# A fitted model's guesses for real and hypothetical materials (not simulated directly)

With ML-DFT (r2SCAN), we obtain for V5Mo4Zn (P4/mmm) a 700–1350 nm absorption cross section per volume of a sphere in water in the small-particle limit of 3.41 μm²/μm³.
With ML-DFT (r2SCAN), we obtain for LaZnSi (I4₁md, tetragonal) a 700–1350 nm absorption cross section per volume of a sphere in water in the small-particle limit of 6.00 μm²/μm³.
With ML-DFT (r2SCAN), we obtain for Ca₃Nb₇GaHg₃ (P3m1, trigonal) a 700–1350 nm absorption cross section per volume of a sphere in water in the small-particle limit of 4.80 μm²/μm³.
With ML-DFT (r2SCAN), we obtain for Co₄AuGa₅ (P4/mmm, tetragonal) a 700–1350 nm absorption cross section per volume of a sphere in water in the small-particle limit of 6.62 μm²/μm³.
With ML-DFT (r2SCAN), we obtain for MgZn₇Bi₈Au₁₆ (I4/mcm, tetragonal) a 700–1350 nm absorption cross section per volume of a sphere in water in the small-particle limit of 2.58 μm²/μm³.
Calculations on Ti₃AlZn₂Ag₄Ir₂ (P4/mmm, tetragonal) with ML-DFT (r2SCAN) yield a 700–1350 nm absorption cross section per volume of a sphere in water in the small-particle limit of 4.38 μm²/μm³.
Calculations on Sc3Cu2AsP2S (P-4m2) with ML-DFT (r2SCAN) yield a 700–1350 nm absorption cross section per volume of a sphere in water in the small-particle limit of 3.81 μm²/μm³.
Calculations on La₄Rh₂Cu (I-42d, tetragonal) with ML-DFT (r2SCAN) yield a 700–1350 nm absorption cross section per volume of a sphere in water in the small-particle limit of 4.91 μm²/μm³.
Calculations on Rh₃Ni₂Zr (Fd-3m, cubic) with ML-DFT (r2SCAN) yield a 700–1350 nm absorption cross section per volume of a sphere in water in the small-particle limit of 3.06 μm²/μm³.
Calculations on Ba₅B₃Sn (I4/mcm, tetragonal) with ML-r2SCAN+rVV10 yield a 700–1350 nm absorption cross section per volume of a sphere in water in the small-particle limit of 6.82 μm²/μm³.
With ML-DFT (r2SCAN), we obtain for BaRhPdP₂ (I-4m2, tetragonal) a 700–1350 nm absorption cross section per volume of a sphere in water in the small-particle limit of 10.9 μm²/μm³.
With ML-DFT (r2SCAN), we obtain for Hf3TiCu3Ni2 (Cmcm) a 700–1350 nm absorption cross section per volume of a sphere in water in the small-particle limit of 4.78 μm²/μm³.
Calculations on Nb₃AsS₃ (P6₃/m, hexagonal) with ML-DFT (r2SCAN) yield a 700–1350 nm absorption cross section per volume of a sphere in water in the small-particle limit of 6.37 μm²/μm³.
With ML-DFT (r2SCAN), we obtain for SrGaF₆ (R-3m, rhombohedral) a 700–1350 nm absorption cross section per volume of a sphere in water in the small-particle limit of 15.4 μm²/μm³.
Calculations on Sr₂LaAg₁₅Ir₆ (Immm, orthorhombic) with ML-DFT (r2SCAN) yield a 700–1350 nm absorption cross section per volume of a sphere in water in the small-particle limit of 4.92 μm²/μm³.
With ML-DFT (r2SCAN), we obtain for ScFe6Ge4Si2 (P63/mmc) a 700–1350 nm absorption cross section per volume of a sphere in water in the small-particle limit of 4.47 μm²/μm³.
With ML-DFT (r2SCAN), we obtain for CoGeP (F-43m, cubic) a 700–1350 nm absorption cross section per volume of a sphere in water in the small-particle limit of 6.85 μm²/μm³.
With ML-DFT (r2SCAN), we obtain for Ca₅Ga₅Sn (P-6m2, hexagonal) a 700–1350 nm absorption cross section per volume of a sphere in water in the small-particle limit of 4.21 μm²/μm³.
With ML-DFT (r2SCAN), we obtain for TiGaGeSi (P4/nmm, tetragonal) a 700–1350 nm absorption cross section per volume of a sphere in water in the small-particle limit of 4.13 μm²/μm³.
With ML-DFT (r2SCAN), we obtain for YSc₂ZrN₄ (R3m, rhombohedral) a 700–1350 nm absorption cross section per volume of a sphere in water in the small-particle limit of 31.0 μm²/μm³.
With ML-DFT (r2SCAN), we obtain for CaSn₄Zn₆ (P-6m2, hexagonal) a 700–1350 nm absorption cross section per volume of a sphere in water in the small-particle limit of 2.62 μm²/μm³.
Calculations on Ti₂Si₂Al₇ (C2/m, monoclinic) with ML-DFT (r2SCAN) yield a 700–1350 nm absorption cross section per volume of a sphere in water in the small-particle limit of 3.59 μm²/μm³.
With ML-DFT (r2SCAN), we obtain for MgNiPdSb (P4/nmm, tetragonal) a 700–1350 nm absorption cross section per volume of a sphere in water in the small-particle limit of 10.5 μm²/μm³.
Calculations on SrIrAl4 (Pmma) with ML-DFT (r2SCAN) yield a 700–1350 nm absorption cross section per volume of a sphere in water in the small-particle limit of 5.35 μm²/μm³.